Approximate values: calculated results with some random noise added.

If you need the association energy (E_F at the CBM, energy cost of separating the pair) for B replacing Ga adjacent to Zn replacing Ga in wurtzite gallium mononitride (P6₃mc), approximate HSE06 gives 0.26 eV.
Property: association energy (Sn_In¹⁺ + Sn_In¹⁺ ⇌ (Sn_In-Sn_In)²⁺, energy cost of separating the pair); system: Sn replacing In adjacent to Sn replacing In in bixbyite diindium trioxide; approximate r²SCAN value: about -0.33 eV.
Method: approximate HSE06; property: association energy (C_O⁴⁺ + Cl_O¹⁺ ⇌ (C_O-Cl_O)⁵⁺, energy cost of separating the pair); structure: C replacing O adjacent to Cl replacing O in monoclinic gallium sesquioxide (remark: C_O–Cl_O(+5) may not be converged; the host may rearrange around C_O–Cl_O(+5)); value: about -1.23 eV.
With approximate HSE06, the association energy (V_In³⁻ + Hᵢ¹⁺ ⇌ (V_In-Hᵢ)²⁻, energy cost of separating the pair) for an In-site vacancy adjacent to H in an interstitial position in monoclinic indium gallium zinc oxide (P2/m, long-range-ordered alloy) is 2.48 eV.
Here the association energy (Ge_C⁰ + Cᵢ²⁻ ⇌ (Ge_C-Cᵢ)²⁻, energy cost of separating the pair) for a substitutional Ge dopant adjacent to a native C interstitial in cubic carbon (Fd3̄m) (remark: Ge_C–C_i(-2) may not be converged) is given by approximate r²SCAN as about 3.03 eV.
Entry for Mg replacing Hf adjacent to Sc replacing Hf in monoclinic ordered Hf₀.₅Zr₀.₅O₂ (Pc, long-range-ordered alloy): approximate HSE06 association energy (Mg_Hf²⁻ + Sc_Hf¹⁻ ⇌ (Mg_Hf-Sc_Hf)³⁻, energy cost of separating the pair) = -0.13 eV.
For reference, the approximate HSE06 association energy (N_C¹⁺ + N_C¹⁺ ⇌ (N_C-N_C)²⁺, energy cost of separating the pair) for N replacing C adjacent to N replacing C in 3C-carborundum is about -0.11 eV.
Next is C on O's site next to Hf on Si's site in alpha-quartz SiO2 (P3221) (remark: C_O–Hf_Si(+2) may not be converged; the host may rearrange around C_O–Hf_Si(+2)), where approximate r²SCAN puts the association energy (C_O²⁺ + Hf_Si⁰ ⇌ (C_O-Hf_Si)²⁺, energy cost of separating the pair) at about 1.2 eV.
Evaluating the association energy (Ti_In¹⁺ + V_In³⁻ ⇌ (Ti_In-V_In)²⁻, energy cost of separating the pair) for Ti replacing In adjacent to an In-site vacancy in bixbyite diindium trioxide (Ia3̄) with approximate r²SCAN gives about 1.5 eV.
Turning to La replacing Hf adjacent to Li in an interstitial position in monoclinic hafnium(IV) oxide (remark: some electrons of La_Hf–Li_i(-2) may be the host's own; some electrons of Li_i(-1) may be the host's own), the approximate r²SCAN association energy (La_Hf¹⁻ + Liᵢ¹⁻ ⇌ (La_Hf-Liᵢ)²⁻, energy cost of separating the pair) amounts to -0.20 eV.
The approximate HSE06 number for the association energy (E_F at the CBM, energy cost of separating the pair) of B replacing Ga adjacent to In replacing Ga in zinc blende gallium monoarsenide is 0.01 eV.
Result for a substitutional As dopant adjacent to O in an interstitial position in elemental silicon-I, approximate HSE06 level, association energy (As_Si¹⁺ + Oᵢ⁰ ⇌ (As_Si-Oᵢ)¹⁺, energy cost of separating the pair): 0.2 eV.
For a system consisting of Ca replacing Ga adjacent to an O-site vacancy in monoclinic gallium sesquioxide, the approximate PBE0 association energy (Ca_Ga⁰ + V_O²⁺ ⇌ (Ca_Ga-V_O)²⁺, energy cost of separating the pair) is about 0.6 eV.
Note that the approximate r²SCAN association energy (Al_Hf⁰ + Ba_Hf⁰ ⇌ (Al_Hf-Ba_Hf)⁰, energy cost of separating the pair) for Al replacing Hf adjacent to Ba replacing Hf in monoclinic hafnium(IV) oxide (remark: the host may rearrange around Al_Hf–Ba_Hf(0); the host may rearrange around Ba_Hf(0)) is about 2.4 eV.
Going by approximate HSE06, the association energy (E_F at the CBM, energy cost of separating the pair) for C replacing Si adjacent to Ga replacing Si in quartz (silicon(IV) oxide) (P3₂21) (remark: some electrons of C_Si(-2) may be the host's own; the host may rearrange around C_Si(-2)) should be -0.1 eV.
With the approximate HSE06 functional, the association energy (C_Si⁰ + S_O¹⁺ ⇌ (C_Si-S_O)¹⁺, energy cost of separating the pair) for C replacing Si adjacent to S replacing O in α-quartz silicon(IV) oxide (remark: C_Si–S_O can rearrange into a lower defect) works out to 1.25 eV.
System: Hf replacing In adjacent to Hf replacing In in bixbyite diindium trioxide (Ia3̄); functional: approximate HSE06; association energy (Fermi level at the host's own trapped hole's level, energy cost of separating the pair): about -0.15 eV.
